compound  space group  case  method  remark  trap level E_t − E_v (0/-) [eV]
InAs  F-43m  vanadium dopant on an In site  ML-r2SCAN+rVV10 with HSE06 band edges  further charges may be stable  0.8
V2CdGa2O10  C2/m  vanadium self-interstitial  ML-DFT-HSE06  further charges may be stable  3.0
MgSnSb2  I-42d  Au_{Sn} center  ML-DFT-HSE06  further charges may be stable  0.3
Ag3VSe3S  R3m  Br_{S} center  ML-r2SCAN+rVV10 with HSE06 band edges  further charges may be stable  1.2
Be2ZnGe2Sb2As4  I-4  Li on Be's site  ML-r2SCAN with HSE06 band edges  further charges may be stable  0.0
GaAs  P6_3mc  Cr_{Ga} center  ML-r2SCAN with HSE06 band edges  further charges may be stable  0.7
double perovskite La2MgGeO6  -  B_{Ge} center  ML-r2SCAN with HSE06 band edges  further charges may be stable  1.2
K2WO4  C2/m  Li_{K} center  ML-DFT-HSE06  further charges may be stable  5.8
Ag3NbSe2S2  Cmm2  N_{S} center  ML-DFT-HSE06  further charges may be stable  0.6
CrCl3  R-3c  vanadium dopant on a Cr site  ML-r2SCAN with HSE06 band edges  further charges may be stable  2.7
Ba6BiAs2P  P2_1/c  Sc_{Bi} center  ML-DFT-HSE06  further charges may be stable  1.1
BeSnAsP  I212121  Mn on Sn's site  ML-DFT-HSE06  further charges may be stable  0.2
Al8Tl8V8Te9O27  Pm  O vacancy  ML-DFT-HSE06  further charges may be stable  1.0
wurtz-kesterite Ag2CdSnS4  -  N_{S} center  ML-DFT-HSE06  further charges may be stable  0.7
AgCo2PS4  Pmn2_1  Vac_{Co} center  ML-r2SCAN with HSE06 band edges  further charges may be stable  0.5
ordered Ga0.875Al0.125P  F-43m  vanadium dopant on a Ga site  ML-r2SCAN with HSE06 band edges  further charges may be stable  1.8